Predictions of a model fitted to DFT (not first-principles results)

PdCu3 on c-BN(001) | ML-r²SCAN with HSE06 band edges (remark: this method failed a lab check) | p-type Schottky barrier: 2.35 eV
Ba2ZnBiSb [P21/m] | ML-r²SCAN+rVV10 shifted to the HSE06 gap | direct optical absorption onset E<sub>onset</sub> at 1 μm⁻¹: 0.88 eV